Within ML-DFT (r2SCAN), a N7O41Si7TeY23(110) slab in Cmc21 is found to have a valence band maximum below the vacuum level of 4.33 eV.
Within ML-DFT (r2SCAN), a cesium monosilicide(110) slab in P-43n is found to have a valence band maximum below the vacuum level of 2.12 eV.
The (0001) surface of W3TeSe5 in R3m was studied in ML-DFT (r2SCAN), where its valence band maximum below the vacuum level equals 5.05 eV.
a NaSe3Tl(100) slab in P21/c was studied in ML-DFT (r2SCAN), where its valence band maximum below the vacuum level equals 4.81 eV.
Within ML-r2SCAN+rVV10, an AlNa3Te3(310) slab in C2/m is found to have a valence band maximum below the vacuum level of 4.74 eV.
Within ML-r2SCAN+rVV10, a bismuth oxyselenide(0001) slab in R-3m is found to have a valence band maximum below the vacuum level of 5.47 eV.
an I4NaSc(100) slab in P2/c was studied in ML-r2SCAN+rVV10, where its valence band maximum below the vacuum level equals 6.64 eV.
a PbRb2Se3(010) slab in C2/m was studied in ML-r2SCAN+rVV10, where its valence band maximum below the vacuum level equals 4.61 eV.
a Bi4MgO7(01-1) slab in P-1 was studied in ML-DFT (r2SCAN), where its valence band maximum below the vacuum level equals 5.04 eV.
a La3O4Pa3Se8(010) slab in Pbcm was studied in ML-r2SCAN+U, where its valence band maximum below the vacuum level equals 5.60 eV.
Within ML-r2SCAN+rVV10, a beryllium telluride(0001) slab in R-3m is found to have a valence band maximum below the vacuum level of 5.42 eV.
Within ML-DFT (r2SCAN), a Cr4Na2Se12SnZn3(10-11) slab in P3121 is found to have a valence band maximum below the vacuum level of 5.03 eV.